Rough figures, taken from calculations and perturbed at random

At the approximate HSE06 level, Mg on the Zr site paired with Nb replacing a Zr atom in monoclinic ZrO2 shows a transition level above valence band (-2/-3) of 4.47 eV.
At the approximate HSE06 level, a complex of substitutional Ga on the Hf sublattice and substitutional La on the Hf sublattice in Hf0.5Zr0.5O2 in hafnia's polar orthorhombic form, with Hf and Zr in alternate (001) planes (remark: the host may rearrange around Ga_Hf–La_Hf(0)) shows a transition level for 0/-2 relative to the VBM of 1.22 eV.
According to approximate HSE06, the As_Ga-O_As pair in ZB GaAs has a ε(+1/-1) above the valence band maximum of 0.82 eV.
At the approximate HSE06 level, one Mg atom in place of a host Zn atom and the Zn monovacancy on neighbouring sites in B4 ZnO shows a transition level above valence band (0/-1) of 1.26 eV.